Surrogate-model predictions

{"formula": "4H-silicon carbide", "sg": "P6_3mc", "case": "missing Si atom adjacent to an interstitial vanadium atom", "xc": "ML-HSE06", "remark": "shallow levels aren't counted", "transition level above valence band (+1/0) [eV]": 1.39}
{"formula": "zinc-blende SiGe", "sg": "F-43m", "case": "Au on Si's site next to Si on Ge's site, an ordered alloy", "xc": "ML-predicted HSE06", "neutral complex dissociation energy [eV]": 0.6}
{"formula": "CoSi2", "case": "Te on the Co site paired with a Co vacancy, fluorite-type", "xc": "ML-predicted r2SCAN", "diffusion barrier [eV]": 3.03}
{"formula": "α-quartz SiO2", "sg": "P3221", "case": "As_O-V_Si pair", "xc": "ML-predicted HSE06", "binding energy (positive if they attract) (As_O(+1) + v_Si(0) → As_O–v_Si(+1)) [eV]": 8.79}